Estimated by a model fitted to DFT

Calculations on trigonal Ti3O (0001) deposited on CsCl-type HoHg (100) with ML-r2SCAN+rVV10 yield a W_sep of 3.33 J m⁻².
Calculations on I4/mmm In(101) on Pm-3m BaMoO3(100) with ML-r2SCAN+rVV10 yield a W_sep of 1.16 J m⁻².
With ML-r2SCAN+rVV10, we obtain for ZrSi2-type HfGe2 (010) deposited on cubic ZrMo2 (110) a W_sep of 3.91 J m⁻².
Calculations on cubic VH2 (110) deposited on SiC (100) [F-43m] with ML-r2SCAN+rVV10 (remark: this method failed a lab check: work of separation) yield a W_sep of 3.9 J m⁻².
With ML-r2SCAN+rVV10, we obtain for R-3m PdCoO2(0001) on I4/mmm MoSi2(101) a W_sep of 5.19 J m⁻².
With ML-r2SCAN+rVV10, we obtain for R-3m Pt3Te4(0001) on F-43m ZnSe(110) (remark: this method failed a lab check: work of separation) a W_sep of 0.28 J m⁻².
Calculations on tetragonal Ti5Se4 (110) deposited on hexagonal La (0001) with ML-r2SCAN+rVV10 yield a W_sep of 1.77 J m⁻².
Calculations on Pm-3m SrHg(111) on C2/m NbTe2(20-1) with ML-r2SCAN+rVV10 yield a W_sep of 1.21 J m⁻².
Calculations on P-3m1 Ta2C(0001) on I4/mmm Na2HgO2(001) with ML-r2SCAN+rVV10 (remark: this method failed a lab check: work of separation) yield a W_sep of 0.4 J m⁻².
With ML-r2SCAN+rVV10, we obtain for Fm-3m Mg2Si(111) on R-3m RbLuS2(10-14) a W_sep of 0.65 J m⁻².
With ML-r2SCAN+rVV10, we obtain for P4132 Ta3Al2C(100) on Cmcm ZrSi2(010) a W_sep of 3.91 J m⁻².
Calculations on cubic ZrRu (110) deposited on monoclinic Y2GeO5 (20-1) with ML-r2SCAN+rVV10 (remark: this method failed a lab check: work of separation) yield a W_sep of 2.31 J m⁻².